Estimates, from a fitted model

# ML-estimated band gap [eV]; ML-estimated Debye temperature Θ_D [K]; ML-estimated static dielectric constant
Lu2Te3 [R-3c] is 1.37 181 16.1
tetragonal AlAsSe4 [No. 112] is 1.79 177 9.7
Ba0.5Sr0.5O is 4.64 341 26.9
CsH3K2S3 is 4.36 178 6.4
Ga1.99Zr0.01O3 is 4.99 562 11.3
AgAsCdSe3 is 1.57 167 16.0
Nd4O17P2SrTa2 is 4.53 414 16.3
Br6Co3O12Pb6Tm4 is 2.50 203 19.3
SbTe0.2Se0.8Br is 1.72 148 51
B3KO7Zn2 is 4.25 397 6.1
O6STa2 is 3.40 340 23.3
In2Se4Sr is 2.38 196 11.4
Li0.95Rb0.05F is 12.42 625 8.4
Cd3Cs15Mn2Te17Tm3 is 2.19 121 8.7
C2CuF6O6Se2 is 3.43 249 5.4
Te0.99Se0.01 is 0.35 152 40.1
K0.4Rb1.6ZnGe2Se6 is 2.20 169 8.7
Al0.96Ga0.04As0.533Sb0.467 is 1.64 335 11.3
Pr0.08Ce1.92O3 is 2.57 358 21.1
orthorhombic Hg0.97Cl2N0.03 [No. 62] is 4.05 115 11.5
AsBaNaSe4 is 1.98 170 11.3
Ca3F3GdS3 is 3.26 378 13.7
orthorhombic CaLu1.9Er0.1Se4 [No. 70] is 2.41 223 13.8
Ga3Li3Se20Si7 is 2.88 232 9.0
MnSi4 is 0.49 734 33.0
Ba4ClSb3Se8 is 1.48 185 23.5
Br2Cl15GeK6La5 is 3.39 201 9.2
Sr0.05Ba2.95V5NO14 is 1.84 353 12.0
Sc4.5Al0.5Se8 is 1.28 283 18.2
CaN7Si4Y is 4.83 746 13.9
rhombohedral BiF3Ge [No. 148] is 2.75 173 17.9
RbGd0.08Sm0.92GeSe4 is 2.21 173 11.4